These calculated values have been blurred a little, so none is exact

polar orthorhombic HfO2, complex of aluminum replacing a hafnium atom and a Zr_Hf substitution; approximate HSE06 (remark: the host may rearrange around Al_Hf–Zr_Hf(+2)); energy of the +2/+1 transition above the valence band top 0.18 eV
θ-Al2O3, Mg_Al substitution next to N on the O site; approximate HSE06; transition level for +1/0 relative to the VBM 1.31 eV
wurtzite GaN, Li on Ga's site next to Si on Ga's site; approximate HSE06; binding energy (positive if they attract) (between neutral defects) 3.3 eV
Hf0.5Zr0.5O2 in hafnia's polar orthorhombic form, with Hf and Zr in alternate (001) planes, nearest-neighbour configuration of the W_Hf substitutional defect and the Zr vacancy; approximate HSE06 (remark: a level of W_Hf–v_Zr may be missing); position of the 0/-2 level above the VBM 2.03 eV
wurtzite AlN, Be on Al's site next to S on N's site; approximate HSE06 (remark: at or just beyond a band edge in HSE06); transition level above valence band (0/-1) 5.53 eV
4H-SiC, Cl_C-V_C pair; approximate HSE06 (remark: Cl_C–v_C(+5) may not be converged; Cl_C–v_C(+4) may not be converged); CBM-referenced depth of ε(+5/+4) 2.84 eV